ML-HSE06 + SOC gives the junction between GaAs0.25Sb0.75 and indium arsenide, (001) orientation, at the in-plane lattice constant of In0.75Al0.25As (remark: this method failed a lab check) a hole barrier from the first layer into the second of 0.44 eV.

ML-r2SCAN+rVV10 with HSE06 band edges gives AgMg (110) on top of Li-ended lithium aluminate (101) (γ-LiAlO2 type) an electron barrier of 1.99 eV.

ML-r2SCAN+rVV10 with HSE06 band edges gives a substitutional europium impurity at the antimony site in orthorhombic InSbS3 [Pnma, no. 62] (remark: further charges may be stable) a transition level above valence band (0/-1) of 1.05 eV.

ML-HSE06 with spin-orbit coupling where it matters, averaged at 300 K, over all directions predicts that CuBeGaS3 [I41/a] (carriers: holes) has a mean hole mass in HSE06 of 1.34 mₑ.